Output of a DFT surrogate for possibly hypothetical materials (not calculations):

With ML-r2SCAN meta-GGA, we obtain for a (100) slab of Ni3YS4 in Pm-3n, no. 223 a work function of 3.99 eV.
With ML-r2SCAN meta-GGA, we obtain for a (011) slab of CaPdY in Cmcm, no. 63 a work function of 2.86 eV.